formula & space group & method & crystal density [g cm⁻³] \\
\hline
monoclinic CaPuGa$_6$Mo & C2 & ML-r2SCAN & 7.53 \\
monoclinic Sb$_2$Ta$_2$O$_5$ & Pm & ML-r2SCAN & 7.91 \\
rhombohedral Ba$_4$Ga$_6$O$_{12}$(O$_2$) & R3 & ML-HSE06 & 4.89 \\
orthorhombic Ba$_2$MoO$_5$ & Pnma & ML-r2SCAN+rVV10 & 6.14 \\
trigonal BiLaAu$_2$Zn$_2$ & P-3m1 & ML-r2SCAN & 10.8 \\
monoclinic Na$_4$PbSi$_2$S$_6$ & C2 & ML-r2SCAN & 3.13 \\
monoclinic Cs$_4$FeAlO$_6$ & C2 & ML-r2SCAN+U & 4.64 \\
C11H14BrBiO2 & P-1 & ML-r2SCAN+rVV10 & 2.53 \\